Output of a DFT surrogate for known or invented materials (not simulated directly):

Within ML-r²SCAN+rVV10, amorphous Mg66Zr34 oxide (remark: a learned potential made the glass) is found to have a mass density (ρ) of 4.1 g/cm3.

amorphous SiO2/HfO2 with an oxide layer of 50% Al and 50% Tm was studied in ML-r2SCAN (remark: a learned potential made the glass; this method failed a lab check; the HfO2 is largely crystalline), where its threshold voltage shift equals -0.09 V.